# Surrogate-model predictions for known or invented materials (not first-principles results)

ML-r2SCAN+D3 predicts that Te0.46As0.32Sb0.12Si0.1 glass (remark: a learned potential made the glass) has a formation energy of 0.07 eV atom⁻¹.